A fitted model's guesses for known or invented materials.

1. amorphous Nb86Si14 oxide: ML-r2SCAN+rVV10 (remark: a learned potential made the glass) density 3.86 g/cm³
2. amorphous Fe65Co26P9: ML-r2SCAN (remark: a learned potential made the glass) density 7.69 g/cm³
3. Ni66Ti34 amorphous alloy: ML-r2SCAN (remark: a learned potential made the glass) density 7.39 g/cm³
4. a-(HfO2)0.453(ZrO2)0.298(La2O3)0.105(TiO2)0.144: ML-r2SCAN+rVV10 (remark: a learned potential made the glass) density 7.06 g/cm³
5. a-Ge12Te37Se51: ML-r2SCAN+rVV10 (remark: a learned potential made the glass) density 4.88 g/cm³
6. amorphous Nb58In25Ga17 oxide: ML-r2SCAN+rVV10 (remark: a learned potential made the glass) density 5.06 g/cm³
7. Bi42Pb32As26 amorphous alloy: ML-r2SCAN+rVV10 (remark: a learned potential made the glass) density 7.89 g/cm³
8. a-(ZrO2)0.64(TiO2)0.28(SiO2)0.08: ML-r2SCAN+rVV10 (remark: a learned potential made the glass) density 4.85 g/cm³
9. a-(HfO2)0.71(SrO)0.29: ML-r2SCAN+rVV10 (remark: a learned potential made the glass) density 7.87 g/cm³
10. a-Zr44Si22P34: ML-r2SCAN (remark: a learned potential made the glass) density 5.19 g/cm³
11. a-Si0.81Bi0.19O1.506N0.266: ML-r2SCAN+rVV10 (remark: a learned potential made the glass) density 3.59 g/cm³
12. a-Ge52Se48: ML-r2SCAN+rVV10 (remark: a learned potential made the glass) density 4.80 g/cm³
13. a-Al10Te72S18: ML-r2SCAN+rVV10 (remark: a learned potential made the glass) density 5.06 g/cm³
14. a-(In2O3)0.414(ZnO)0.496(Ga2O3)0.09: ML-r2SCAN+rVV10 (remark: a learned potential made the glass) density 6.36 g/cm³
15. a-Ga23Ge31Te33Se13: ML-r2SCAN+rVV10 (remark: a learned potential made the glass) density 5.25 g/cm³
16. a-(Ta2O5)0.8(Y2O3)0.2: ML-r2SCAN+rVV10 (remark: a learned potential made the glass) density 7.32 g/cm³